Rough figures, taken from calculations and perturbed at random

The complex formed by a hydrogen interstitial defect and hafnium-site titanium in monoclinic hafnium oxide was studied in approximate HSE06 hybrid DFT, where its association energy (Ti_Hf (q = 0) + H_i (q = +1) ⇌ (Ti_Hf–H_i) (q = +1), energy cost of separating the pair) equals 0.1 eV.
The complex formed by a hydrogen interstitial defect and a hydrogen interstitial defect in cubic indium oxide was studied in approximate HSE06 hybrid DFT, where its association energy (neutral defects, energy cost of separating the pair) equals -0.35 eV.
Within approximate HSE06 hybrid DFT, the complex formed by silicon-site germanium and oxygen-site carbon in quartz (silica) [#154] (remark: C_O–Ge_Si can rearrange into a lower defect) is found to have an association energy (C_O (q = -1) + Ge_Si (q = 0) ⇌ (C_O–Ge_Si) (q = -1), energy cost of separating the pair) of 1.08 eV.
Bi on Si's site next to C on Si's site in diamond cubic Si [Fd-3m] was studied in approximate HSE06 hybrid DFT, where its association energy (Bi_Si (q = 0) + C_Si (q = 0) + e⁻ ⇌ (Bi_Si–C_Si) (q = -1), energy cost of separating the pair) equals 0.12 eV.
Within approximate HSE06 hybrid DFT, the complex formed by a vacancy on the arsenic sublattice and gallium-site boron in zinc-blende gallium arsenide [#216] (remark: B_Ga–v_As can rearrange into a lower defect; v_As can rearrange into a lower defect) is found to have an association energy (B_Ga (q = 0) + V_As (q = +1) ⇌ (B_Ga–V_As) (q = +1), energy cost of separating the pair) of 0.12 eV.
Within approximate HSE06 hybrid DFT, the complex formed by nitrogen-site phosphorus and gallium-site cadmium in hexagonal gallium nitride (remark: Cd_Ga–P_N can rearrange into a lower defect) is found to have an association energy (Fermi energy at mid-gap, energy cost of separating the pair) of -0.37 eV.
Within approximate HSE06 hybrid DFT, the complex formed by silicon-site phosphorus and carbon-site nitrogen in 4H-silicon carbide is found to have an association energy (N_C (q = +1) + P_Si (q = +1) + 2 e⁻ ⇌ (N_C–P_Si) (q = 0), energy cost of separating the pair) of 0.96 eV.
Within approximate HSE06 hybrid DFT, the complex formed by gallium-site indium and gallium-site aluminum in β-gallium oxide is found to have an association energy (neutral defects, energy cost of separating the pair) of 0.14 eV.
Within approximate HSE06 hybrid DFT, the complex formed by aluminum-site germanium and oxygen-site chlorine in α-alumina (remark: the host may rearrange around Cl_O(-1)) is found to have an association energy (Cl_O (q = -1) + Ge_Al (q = -1) ⇌ (Cl_O–Ge_Al) (q = -2), energy cost of separating the pair) of 1.96 eV.
Within approximate HSE06 hybrid DFT, the complex formed by a vacancy on the molybdenum sublattice and sulfur-site chlorine in 2H-molybdenum disulfide is found to have an association energy (Fermi energy at the valence band edge, energy cost of separating the pair) of 1.43 eV.
Within approximate HSE06 hybrid DFT, the complex formed by a fluorine interstitial defect and silicon-site boron in zinc-blende Si0.5Ge0.5 (long-range-ordered alloy) (remark: B_Si–F_i(0) can rearrange into a lower defect; B_Si–F_i can rearrange into a lower defect; B_Si(-1) can rearrange into a lower defect; F_i can rearrange into a lower defect) is found to have an association energy (neutral defects, energy cost of separating the pair) of 1.33 eV.
Within approximate HSE06 hybrid DFT, the complex formed by hafnium-site tantalum and hafnium-site lanthanum in ordered Hf0.5Zr0.5O2 [#7] (long-range-ordered alloy) (remark: some electrons of La_Hf–Ta_Hf(-5) may be the host's own; La_Hf–Ta_Hf(-5) may not be converged; some electrons of Ta_Hf(-4) may be the host's own) is found to have an association energy (La_Hf (q = -1) + Ta_Hf (q = -4) ⇌ (La_Hf–Ta_Hf) (q = -5), energy cost of separating the pair) of 0.11 eV.
Ca on Zr's site next to Sc on Zr's site in monoclinic ZrO2 [P21/c] was studied in approximate HSE06 hybrid DFT (remark: the host may rearrange around Ca_Zr–Sc_Zr(0); the host may rearrange around Ca_Zr(0)), where its association energy (neutral defects, energy cost of separating the pair) equals 0.65 eV.
Within approximate HSE06 hybrid DFT, the complex formed by the vacancy and substitutional germanium in cubic diamond (carbon) is found to have an association energy (Ge_C (q = 0) + V_C (q = 0) ⇌ (Ge_C–V_C) (q = 0), energy cost of separating the pair) of 5.75 eV.
Within approximate HSE06 hybrid DFT, the complex formed by a vacancy on the tungsten sublattice and tungsten-site tantalum in 2H-tungsten disulfide [#194] is found to have an association energy (Ta_W (q = -1) + V_W (q = -1) ⇌ (Ta_W–V_W) (q = -2), energy cost of separating the pair) of -0.09 eV.
Within approximate HSE06 hybrid DFT, the complex formed by silicon-site phosphorus and silicon-site phosphorus in hafnium silicate [#141] (remark: some electrons of P_Si–P_Si(-4) may be the host's own; P_Si–P_Si(-4) may not be converged; some electrons of P_Si(-3) may be the host's own) is found to have an association energy (P_Si (q = -3) + P_Si (q = -1) ⇌ (P_Si–P_Si) (q = -4), energy cost of separating the pair) of -0.55 eV.
Mg on B's site next to a vacancy of B in h-BN [P63/mmc] was studied in approximate HSE06 hybrid DFT (remark: Mg_B–v_B(-3) may not be converged; Mg_B–v_B can rearrange into a lower defect; v_B can rearrange into a lower defect), where its association energy (Mg_B (q = -1) + V_B (q = -2) ⇌ (Mg_B–V_B) (q = -3), energy cost of separating the pair) equals 0.44 eV.